Estimates only: a machine-learned model predicted what each named method would give, and no value below is a calculation or measurement. Some random noise has been added.

Property: defect-defect binding energy; system: SiGe, ordered as zinc blende (the real alloy is random) with interstitial Co sitting right next to N occupying one Si site (remark: all defects neutral); surrogate HSE06 value: 1.1 eV.
In the case of the 1NN complex of a single Cl interstitial with Nb at an interstitial site in MoS2 (P63/mmc) (remark: all defects neutral), the defect-defect binding energy from surrogate HSE06 is 1.8 eV.
According to surrogate r2SCAN+rVV10, the film-substrate work of separation (including relaxation, with the impurity remaining on the surface where it is more stable) for TiO2(100) (rutile structure) coated with V(110), with Cl at a dose of 1.1e15 cm^-2 at the boundary (remark: this method failed a lab check: a work of adhesion's change between two substrates) equals 0.5 J/m².
Checked the surrogate r2SCAN best-site segregation energy (interface minus semiconductor interior) for the Sc interstitial at the boundary between Si(001) and a film of Zn (hcp) (remark: an idealized interface) and got -2.20 eV.
The surrogate r2SCAN relaxed work of separation (cost per unit area of detaching the film, with the impurity on the more favourable face) for Ir(111) deposited over 0.58 ML of P on Ti-ended Mn5Si3-type Ti5Si3(10-11) (remark: not checked against measurements) is 3.0 J/m2.
Using surrogate HSE06, we find that the binding energy (drop in energy from two distant neutral defects to one neutral pair) for the S interstitial and an extra Cu atom between lattice sites on neighbouring sites in SrTiO3 is 2.6 eV.
The predicted neutral complex binding energy for the Zn interstitial in the first coordination shell of a single Ru atom replacing Si in SiGe (F-43m), using surrogate HSE06, is 1.64 eV.
If you need the pair dissociation energy (energy needed to split the neutral pair into isolated neutral defects) for the nearest-neighbour configuration of a single N interstitial and the Fe interstitial in rutile TiO2, surrogate HSE06 gives 3.5 eV.
According to surrogate r2SCAN+rVV10, the relaxed work of separation (cost per unit area of detaching the film, with the impurity on the more favourable face) for the Nb(110)/Zr-ended CaZrO3(010) (orthorhombic perovskite structure) boundary decorated with P impurities at 5.5e14 cm⁻² (remark: this method failed a lab check: a work of adhesion's change between two substrates) equals about 0.9 J/m2.
The surrogate r2SCAN data give the interfacial segregation energy for the Zr interstitial at the Er5Si3/SiGe(001) interface (remark: an idealized interface) as about -3.0 eV.
According to surrogate HSE06, the binding energy (neutral pair relative to its separate neutral parts, positive if bound) for a defect pair in Ge (Fd-3m) with interstitial Hf next to interstitial Ru equals about 1.9 eV.
Property: relaxed separation work (lower of the values for leaving the impurity on the film or on the substrate); system: Pt(111) bonded to scheelite-type SrMoO4(001) with 5.7e14 Zr atoms per square centimetre in between (remark: not checked against measurements); surrogate r2SCAN value: about 1.00 J/m².
The surrogate HSE06 number for the pair binding strength (energy by which the neutral pair lies below its separate neutral constituents) of a single Mo interstitial paired with an interstitial Ru atom at nearest-neighbour distance in silicon is 0.97 eV.
At the surrogate r2SCAN level, the segregation energy per atom (most stable interface position minus a position inside the semiconductor) for a substitutional Si atom at the junction of amorphous SiO2 and Ge(001) (remark: an idealized interface; a learned potential made the glass) is -1.7 eV.
Note on the Ti interstitial at the interface of Si(001) with an overlayer of TaS2 (remark: an idealized interface): segregation energy (best interface site versus semiconductor bulk, negative values favour pile-up) with surrogate r2SCAN is -3.7 eV.
In the case of Ge containing the C interstitial attached to a dopant-vacancy complex of composition N3V, the capture energy (drop in energy on adding one neutral interstitial to the neutral cluster) from surrogate HSE06 is about 3.83 eV.
The binding energy (neutral pair relative to its separate neutral parts, positive if bound) obtained with surrogate HSE06 for an extra Au atom between lattice sites and the S_i defect on neighbouring sites in silicon is 0.88 eV.
In the surrogate HSE06 description of a complex of one vacancy and one Ge and two Be on adjoining lattice sites in Si (Fd-3m) (remark: all defects neutral), the total cluster binding energy is 3.8 eV.
